crystal	space group	system	functional	remark	result
Zn(0001)/zircon-structured ScPO4(100) interface	-	-	ML-r2SCAN+rVV10	this method failed a lab check	work of interfacial separation per unit area 0.41 J m-2
Cd0.375Mg0.625S0.125Te0.875/InxGa1−xAs (x = 0.25) heterojunction, coherently strained to (001)-oriented Hg0.4375Zn0.5625Te	-	-	ML-HSE06+SOC	this method failed a lab check	valence band discontinuity ΔE_v (positive if higher in Cd0.375Mg0.625S0.125Te0.875) -0.85 eV
Y3TaO7	C222_1	W substituting for Ta	ML-r2SCAN with HSE06 band edges	further charges may be stable	acceptor level (0/1-) above E_v 3.98 eV
TlTaS3	Pnma	vacant Tl site	ML-r2SCAN with HSE06 band edges	further charges may be stable	acceptor level (0/1-) above E_v 0.05 eV
ScZrMnCo3 (11-20)	R3m	-	ML-r2SCAN+rVV10	-	E_vac − E_F 4.00 eV
Be2Al3As3Te2	R3m	-	ML-r2SCAN	-	G 42.8 GPa
amorphous SiO2/HfO2 with a mixed-oxide dipole layer (75% Zr, 25% Ti)	-	-	ML-r2SCAN	a learned potential made the glass; this method failed a lab check; the HfO2 is largely crystalline	threshold voltage shift ΔV_th -0.063 V
IrVSe4	Cm	-	ML-r2SCAN+rVV10	-	bulk modulus 45.6 GPa
AcCo2Si2	P4/nmm	-	ML-PBEsol	-	formation energy per atom -0.58 eV/atom
Y5MoPd6	Immm	-	ML-r2SCAN	-	ω_p 3.52 eV
AgAl9P4Se8	C2	-	ML-r2SCAN	-	formation energy per atom -0.82 eV/atom
single-layer h-BN on an IrO2(110) electrode	-	-	ML-r2SCAN+rVV10 with HSE06 band edges	this method failed a lab check	electron injection barrier 3.95 eV